Surrogate-model predictions

formula  system  functional  kinetic barrier to long-range diffusion [eV]
In2O3  Ti interstitial in the +2 charge state, bixbyite  estimated r2SCAN  1.53